compound; functional; remark; work of separation W_sep [J/m2]
Ta5N6(0001) (P63/mcm)/CZTS(100) (I-4); ML-r2SCAN+rVV10; this method failed a lab check; 2.38
gallium antimonide (100) (F-43m)/Cu2ZnGeTe4(001) (I-4); ML-r2SCAN+rVV10; this method failed a lab check; 1.36
Nb2Se(001) (C2/m)/ruthenium(10-11) (P63/mmc); ML-r2SCAN+rVV10; this method failed a lab check; 2.88
titanium(10-10) (P63/mmc)/IrGe(101) (Pnma); ML-r2SCAN+rVV10; this method failed a lab check; 4.96
yttrium tantalate (010) (P2/c)/NbIr3(100) (Pm-3m), lattice match 2; ML-r2SCAN+rVV10; this method failed a lab check; 2.49
trititanium aluminide (0001) (P63/mmc)/yttrium disilicide (10-11) (P6/mmm); ML-r2SCAN+rVV10; this method failed a lab check; 3.25
F-43m TmNiSb(110) on P-3m1 Ag2BaS2(0001); ML-r2SCAN+rVV10; this method failed a lab check; 1.48
CaZnF4(001) (I41/a)/silicon(110) (Fd-3m), lattice match 3; ML-r2SCAN+rVV10; this method failed a lab check; 1.17
scandium(III) sulfide (001) (Fddd)/SiGe(110) (F-43m); ML-r2SCAN+rVV10; this method failed a lab check; 1.21
Sr2PdO3(101) (Immm)/zinc oxide (0001)A (P63mc); ML-r2SCAN+rVV10; this method failed a lab check; 1.87
cadmium fluoride (110) (Fm-3m)/indium monoselenide (0001) (R3m); ML-r2SCAN+rVV10; this method failed a lab check; 0.36
zinc sulfide (110) (F-43m)/silver gallium selenide (101) (I-42d); ML-r2SCAN+rVV10; this method failed a lab check; 0.40